Neural-network predictions for known or invented materials.

compound	symmetry	method	result
La6MgZn4Ir2Pd2	P4/mbm	ML-r2SCAN	interband ε2 (1.25 eV) 31.0
iron(III) vanadate	P6422, No. 181	ML-r2SCAN+U shifted to the HSE06 gap	refractive index at 589 nm 2.11